Output of a DFT surrogate for materials that may not exist.

ML-r2SCAN+rVV10 predicts that Bi1 Cd2 I4 Sb1 [R3m, rhombohedral] has a mean electron effective mass of 0.277 electron masses.
ML-r2SCAN predicts that AgGe2(SH)3 [P21/m] has a mean electron effective mass of 0.52 electron masses.